Estimates for ideal, clean interfaces

{"formula": "tetragonal TiAl (001)/trigonal SrMg2As2 (10-11)", "xc": "ML-estimated r2SCAN+rVV10", "remark": "this method failed a lab check: work of separation", "work of separation [J/m²]": 1.58}
{"formula": "tetragonal GeO2 (100)/monoclinic LuTaO4 (010)", "xc": "ML-estimated r2SCAN+rVV10", "work of separation [J/m²]": 0.32}
{"formula": "defect chalcopyrite ZnIn2Se4 (100)/zinc-blende BeTe (110)", "xc": "ML-estimated r2SCAN+rVV10", "work of separation [J/m²]": 0.43}
{"formula": "P63/mmc Ti2GaC(0001) on I-42m Cu2HgSiTe4(103)", "xc": "ML-estimated r2SCAN+rVV10", "remark": "this method failed a lab check: work of separation", "work of separation [J/m²]": 3.08}
{"formula": "cubic MgPd (111)/cubic BaF2 (111)", "xc": "ML-estimated r2SCAN+rVV10", "remark": "this method failed a lab check: work of separation", "work of separation [J/m²]": 1.11}
{"formula": "tetragonal MnIr (101)/orthorhombic TlI (010)", "xc": "ML-estimated r2SCAN+rVV10", "remark": "this method failed a lab check: work of separation", "work of separation [J/m²]": 0.91}
{"formula": "CuAu (101)/YSi (111) stack", "xc": "ML-estimated r2SCAN+rVV10", "remark": "this method has passed no lab check, and failed one on pairs that react", "work of separation [J/m²]": 2.21}
{"formula": "CrB-type NiB (010)/tetragonal InBi (001)", "xc": "ML-estimated r2SCAN+rVV10", "work of separation [J/m²]": 1}
{"formula": "hexagonal NbB2 (0001)/rhombohedral Ba2NF (01-12)", "xc": "ML-estimated r2SCAN+rVV10", "remark": "this method failed a lab check: work of separation", "work of separation [J/m²]": 0.97}
{"formula": "Pm-3m HoRh(100) on P4/nmm Ta2Se(001)", "xc": "ML-estimated r2SCAN+rVV10", "work of separation [J/m²]": 1.94}
{"formula": "L12 VIr3 (100)/tetragonal FePt (100)", "xc": "ML-estimated r2SCAN+rVV10", "work of separation [J/m²]": 5.6}
{"formula": "tetragonal HfH2 (101)/bcc Nb (110)", "xc": "ML-estimated r2SCAN+rVV10", "work of separation [J/m²]": 3.43}
{"formula": "hexagonal MoC (11-20)/tetragonal Cu2ZnGeS4 (110)", "xc": "ML-estimated r2SCAN+rVV10", "remark": "this method failed a lab check: work of separation", "work of separation [J/m²]": 1.78}
{"formula": "AgMg(110) on SnO2(100) (rutile structure)", "xc": "ML-estimated r2SCAN+rVV10", "remark": "this method failed a lab check: a work of adhesion's change between two substrates", "work of separation [J/m²]": 1.84}
{"formula": "CrB-type NiB (010)/cubic KTaO3 (110)", "xc": "ML-estimated r2SCAN+rVV10", "remark": "this method failed a lab check: work of separation", "work of separation [J/m²]": 0.82}
{"formula": "Ce (111)/YTaO4 (010) stack", "xc": "ML-estimated r2SCAN+rVV10", "remark": "this method failed a lab check: a work of adhesion's change between two substrates", "work of separation [J/m²]": 1.33}
{"formula": "Pd (001)/Nb2O5 (100) stack", "xc": "ML-estimated r2SCAN+rVV10", "remark": "this method failed a lab check: a work of adhesion's change between two substrates", "work of separation [J/m²]": 1.19}
{"formula": "Ca (001)/ReB2 (10−10) stack", "xc": "ML-estimated r2SCAN+rVV10", "remark": "this method has passed no lab check, and failed one on pairs that react", "work of separation [J/m²]": 2.9}
{"formula": "Im-3m V(100) on P42/mnm SnO2(110)", "xc": "ML-estimated r2SCAN+rVV10", "remark": "this method failed a lab check: work of separation", "work of separation [J/m²]": 3.33}
{"formula": "orthorhombic HfSi2 (010)/hexagonal C (0001)", "xc": "ML-estimated r2SCAN+rVV10", "work of separation [J/m²]": 0.63}
{"formula": "Fm-3m Ni(100) on P63/m Ti3Se4(11-20)", "xc": "ML-estimated r2SCAN+rVV10", "work of separation [J/m²]": 2.1}
{"formula": "Fdd2 Y3Ge5(011) on Cm InGa3N4(010) [wurtzite (11-20)]", "xc": "ML-estimated r2SCAN+rVV10", "remark": "this method failed a lab check: work of separation", "work of separation [J/m²]": 2.01}
{"formula": "tetragonal Zr3Te (110)/tetragonal Hf2Ge (211)", "xc": "ML-estimated r2SCAN+rVV10", "work of separation [J/m²]": 3.64}
{"formula": "orthorhombic InSbS3 (001)/rhombohedral KNdTe2 (0001)", "xc": "ML-estimated r2SCAN+rVV10", "work of separation [J/m²]": 0.46}